A fitted model's guesses for known or invented materials (not simulated directly):

[ML-r2SCAN+rVV10] ZrSiS/1L-ZrS₃ junction: unrelaxed work of separation = 0.31 J/m²
[ML-r2SCAN+rVV10] monolayer MoSe2 on VN(100): unrelaxed work of separation = 0.61 J/m²
[ML-r2SCAN+rVV10] PdBi₂/1L-WS₂ junction: unrelaxed work of separation = 0.34 J/m²
[ML-r2SCAN+rVV10] Ru(101̄1)/1L-Bi₂Se₃ junction: unrelaxed work of separation = 4.14 J/m²
[ML-r2SCAN+rVV10] Ag(110)/1L-HfS₂ junction: unrelaxed work of separation = 0.82 J/m²
[ML-r2SCAN+rVV10] CuZn(110)/1L-MoSi₂N₄ junction: unrelaxed work of separation = 0.36 J/m²
[ML-r2SCAN+rVV10] ZrC(100)/1L-MoSe₂ junction: unrelaxed work of separation = 0.56 J/m²
[ML-r2SCAN+rVV10] Os(101̄0)/1L-TiS₃ junction: unrelaxed work of separation = 4.13 J/m²
[ML-r2SCAN+rVV10] RuAl(110)/1L-WSi₂N₄ junction: unrelaxed work of separation = 0.41 J/m²
[ML-r2SCAN+rVV10] monolayer MoSSe (Se side down) on PtTe: unrelaxed work of separation = 0.34 J/m²
[ML-r2SCAN+rVV10] Pb(111)/1L-SnS junction: unrelaxed work of separation = 0.47 J/m²
[ML-r2SCAN+rVV10] monolayer PdSe2 on TiN(100): unrelaxed work of separation = 1.42 J/m²
[ML-r2SCAN+rVV10] PtTe/1L-MoSi₂N₄ junction: unrelaxed work of separation = 0.30 J/m²
[ML-r2SCAN+rVV10] ZrSiTe/1L-ZrNCl junction: unrelaxed work of separation = 0.22 J/m²
[ML-r2SCAN+rVV10] Cu(100)/1L-phosphorene junction: unrelaxed work of separation = 1.61 J/m²
[ML-r2SCAN+rVV10] monolayer PdS2 on MoSi2(110): unrelaxed work of separation = 1.56 J/m²
[ML-r2SCAN+rVV10] monolayer Sb2Te3 on Ti(0001): unrelaxed work of separation = 4.03 J/m²
[ML-r2SCAN+rVV10] TiSe₂/1L-PtS₂ junction: unrelaxed work of separation = 0.29 J/m²
[ML-r2SCAN+rVV10] Ni(100)/1L-MoS₂ junction: unrelaxed work of separation = 1.78 J/m²
[ML-r2SCAN+rVV10] AuIn₂(111)/1L-BiOCl junction: unrelaxed work of separation = 0.27 J/m²
[ML-r2SCAN+rVV10] Zr(0001)/1L-WS₂ junction: unrelaxed work of separation = 2.49 J/m²
[ML-r2SCAN+rVV10] monolayer arsenene on NiAl(110): unrelaxed work of separation = 1.11 J/m²
[ML-r2SCAN+rVV10] TiS₂/1L-BiOI junction: unrelaxed work of separation = 0.23 J/m²
[ML-r2SCAN+rVV10] Co(0001)/1L-α-In₂Se₃ (tetrahedral In down) junction: unrelaxed work of separation = 2.00 J/m²
[ML-r2SCAN+rVV10] Zn(101̄0)/1L-SnSe₂ junction: unrelaxed work of separation = 0.64 J/m²
[ML-r2SCAN+rVV10] monolayer phosphorene on Ti(0001): unrelaxed work of separation = 5.78 J/m²
[ML-r2SCAN+rVV10] Sn(100)/1L-SnO junction: unrelaxed work of separation = 0.36 J/m²
[ML-r2SCAN+rVV10] NbSe₂/1L-Bi₂Te₃ junction: unrelaxed work of separation = 0.28 J/m²
[ML-r2SCAN+rVV10] Td-WTe₂/1L-PtSe₂ junction: unrelaxed work of separation = 0.27 J/m²
[ML-r2SCAN+rVV10] monolayer PtSe2 on Al(110): unrelaxed work of separation = 0.85 J/m²
[ML-r2SCAN+rVV10] Al(110)/1L-ZrS₃ junction: unrelaxed work of separation = 1.38 J/m²
[ML-r2SCAN+rVV10] monolayer MoS2 on Ni(111): unrelaxed work of separation = 1.46 J/m²